Predictions of a model fitted to DFT for possibly hypothetical materials:

[ML-r²SCAN+rVV10] cubic TiW(110) [bcc (110)]/fcc Ag(110) interface (remark: this method failed a lab check): work per unit area to separate the interface into two free surfaces = 3.05 J m-2